NH4BH4 (Pma2), at 300 K by ML-r2SCAN meta-GGA -> lattice thermal conductivity κ<sub>l</sub> in the absence of isotopic disorder 2.40 W/m-K